Machine-learning estimates, not calculations

Crystal  Functional  Remark  Ideal work of separation [J/m^2]
Hf3Ge(110)/niobium(110) junction  estimated r2SCAN+rVV10  -  4.2
Fm-3m ZrO2(110) on Pnma YF3(010)  estimated r2SCAN+rVV10  -  1.2
SmRh(100)/scandium trialuminide (111) junction  estimated r2SCAN+rVV10  -  3.8
Mo3Ge(100)/mercuric iodide (001) junction  estimated r2SCAN+rVV10  this method failed a lab check: work of separation  1.7